This document contains no calculations or measurements, only machine-learned estimates of what each named method would give. Some random noise has been added.

We consider the Cd–H complex (Cd_{Al}–H_{As}) in aluminum arsenide (AlAs), for which the surrogate HSE06 hybrid DFT binding energy E_b (positive if bound) for neutral defects is 1.46 eV.
Here the pair binding strength (energy by which the neutral pair lies below its separate neutral constituents) for the 1NN complex of one H atom adsorbed on the sheet with a single Au adatom in single-layer WS2 is given by surrogate HSE06 hybrid DFT as 3.27 eV.
The surrogate HSE06 hybrid DFT number for the neutral binding energy (referenced to the two isolated neutral defects, positive if pairing is favoured) of Si on the S sublattice next to Fe occupying one W site in single-layer WS2 is 1.7 eV.
With exchange and correlation described by surrogate HSE06 hybrid DFT, the Eb (neutral pair from neutral constituents, positive means attraction) for the antimony-silicon pair (Sb_{Zn}–Si_{Te}) in ZnTe is 3.1 eV.
The surrogate HSE06 hybrid DFT functional places the binding energy of the complex for neutral defects (energy cost of separating the pair) for a defect pair of Co on a lattice site and Ca on a lattice site in carbon (Fd-3m) at 1.3 eV.
Here the binding energy (neutral defects, positive = bound) for Be on Y's site next to interstitial Ta in cubic Y2O3 (Ia-3) is given by surrogate HSE06 hybrid DFT as 7.03 eV.
Note on a defect pair of interstitial F and a Cr-on-B substitution in cubic BN (F-43m): E_bind (neutral defects, isolated defects minus complex) with surrogate HSE06 hybrid DFT is 0.8 eV.
Evaluating the association energy (positive means attraction) for neutral defects for yttrium-site beryllium neighboring an interstitial niobium atom in cubic Y$_{2}$O$_{3}$ with surrogate HSE06 hybrid DFT gives about 6.7 eV.
What does surrogate HSE06 hybrid DFT give for the E_bind (neutral pair from neutral constituents, energy released on pairing) of a Li interstitial defect adjacent to a Pt interstitial defect in α-quartz germania (#152)? 1.59 eV.
Based on surrogate HSE06 hybrid DFT, the defect-pair binding energy for Sr at a site normally held by Mo in the first coordination shell of Ta at a site normally held by Mo in single-layer MoSe2 (remark: all defects neutral) is estimated at 1.11 eV.
For the binding energy (positive if they attract) (between neutral defects) for the vacancy-Pd pair (V_S–Pd_Mo) in 2H-molybdenum(IV) sulfide, the surrogate HSE06 hybrid DFT value is 2.4 eV.
Here the pair binding energy (neutral pair from neutral constituents, energy released on pairing) for S on Te's site next to interstitial Cl in ZnTe (F-43m) is given by surrogate HSE06 hybrid DFT as 0.3 eV.
At the surrogate HSE06 hybrid DFT level, the pair binding energy for neutral pair from neutral constituents (> 0 is attractive) for the Ti interstitial neighboring the Zr interstitial in hexagonal lanthanum oxide is about 0.28 eV.
